Properties predicted by machine learning for materials that may not exist

TiPN4 (space group Cmcm) was studied in ML-r2SCAN+U and HSE06, where its refractive index equals 2.51.
Cr$_2$S$_3$ (space group R$\bar{3}$c) was studied in ML-hybrid DFT (HSE06), where its refractive index equals 3.23.
CsNF$_2$SO$_3$ (space group P2$_1$/c) was studied in ML-DFT (r2SCAN), where its refractive index equals 1.473.
BeGa2Se4 (space group I-4) was studied in ML-r2SCAN, of the electrons alone, at long wavelengths, where its refractive index equals 2.59.
Within ML-r2SCAN+U and HSE06, CuFeAlSe4 (space group P21) is found to have a refractive index of 2.87.
ZnIrF$_6$ (space group P2$_1$/c) was studied in ML-DFT (r2SCAN), where its refractive index equals 1.74.
Lu$_5$Zr$_{10}$Sn$_{10}$Bi$_5$Pt$_9$Rh$_6$ (space group P$\bar{1}$) was studied in ML-hybrid DFT (HSE06), where its refractive index equals 4.14.
Sr$_3$MgP$_8$F$_{48}$ (space group C2) was studied in ML-r2SCAN+rVV10 and HSE06, where its refractive index equals 1.360.
LiHI2 (space group P3121) was studied in ML-hybrid DFT (HSE06), where its refractive index equals 1.87.
Within ML-r2SCAN and r2SCAN+rVV10, GaZrF$_5$ (space group C2/c) is found to have a refractive index of 1.625.
Cs$_2$ZrCl$_6$ (space group Fm$\bar{3}$m) was studied in ML-hybrid DFT (HSE06), where its refractive index equals 1.68.
Within ML-PBEsol+U, SrRuO4 (space group I41/a) is found to have a refractive index of 2.16.
Hf2Se3S (space group P-3m1) was studied in ML-r2SCAN and r2SCAN+rVV10, where its refractive index equals 3.01.
Within ML-hybrid DFT (HSE06), K$_2$Pd(OH)$_6$ (space group R$\bar{3}$) is found to have a refractive index of 1.75.
Cd4Al6O12Se (space group I-43m) was studied in ML-DFT (r2SCAN), where its refractive index equals 1.76.
Within ML-r2SCAN and r2SCAN+rVV10, Cs8RhAu7S8 (space group P-1) is found to have a refractive index of 2.14.
SrCuF$_6$ (space group P$\bar{1}$) was studied in ML-hybrid DFT (HSE06), where its refractive index equals 1.85.
Within ML-r2SCAN, of the electrons alone, at long wavelengths, Sn$_6$O$_9$(BO$_3$)N (space group P$\bar{6}$) is found to have a refractive index of 1.97.
Within ML-DFT (r2SCAN), Rb$_9$BiSb$_2$O$_9$ (space group C2/m) is found to have a refractive index of 1.81.
Pa2Cr2CoMoO10 (space group R3, No. 146) was studied in ML-hybrid DFT (HSE06), where its refractive index equals 2.35.
BaMoF$_6$ (space group C2/m) was studied in ML-hybrid DFT (HSE06), where its refractive index equals 1.550.
RaSm$_2$S$_4$ (space group Pmm2) was studied in ML-r2SCANh, of the electrons alone, at long wavelengths, where its refractive index equals 2.32.
In$_8$RuRh$_3$F$_{32}$ (space group C2/m) was studied in ML-r2SCAN and HSE06, where its refractive index equals 1.644.
MnAl2Nb2(PO4)6 (space group R-3) was studied in ML-r2SCAN+U and HSE06, where its refractive index equals 1.71.